Surrogate-model predictions

Crystal & System & Functional & Remark & Result \\
\hline
germanium & nearest-neighbor pair of O substituting for Ge and a C atom occupying a Ge site & surrogate HSE06 & shallow levels aren't counted & +1/0 transition level relative to the CBM (downward) 0.45 eV \\
bulk 2H-WS2 & Cd on W's site next to a vacancy of S & estimated HSE06 & shallow levels aren't counted & ε(-1/-2) measured down from the conduction band edge 0.49 eV \\
monoclinic ZrO2 & Cu at an interstitial site paired with a single N atom replacing O at nearest-neighbour distance & estimated HSE06 & shallow levels aren't counted & E_C − ε(0/-2) 0.31 eV \\
α-quartz SiO2 & Sc replacing a Si atom next to a C atom at an interstitial site & ML-HSE06 & shallow levels aren't counted & transition level below conduction band (-2/-3) 1.31 eV \\